Crystal, Space group, System, Functional, Remark, Result
1L-MoS2 supported on CoSi2(111), -, -, ML-r2SCAN+rVV10 with HSE06 band edges, this method failed a lab check, Schottky barrier to the conduction band 0.98 eV
YGe, Cmcm, -, ML-r2SCAN+rVV10, -, predicted E_gap 0.00 eV
TaMn3N2B2, P3m1, -, ML-r2SCAN, -, Drude plasma energy ħΩ_p 2.29 eV
Ag, -, dilute solid solution of silicon, ML-r2SCAN, -, E_sol relative to the pure solute element 0.88 eV